Neural-network predictions for real and hypothetical materials.

Calculations on dysprosium vacancy diffusion in DyYO3 (space group #62) (ion charge: 3, path: the easiest) with ML-HSE06 on a learned potential's paths yield a migration barrier of 2.9 eV. With ML-HSE06 on a learned potential's paths, we obtain for rubidium vacancy diffusion in rubidium uranate (space group #139) (ion charge: 1, path: the easiest) a migration barrier of 0.9 eV.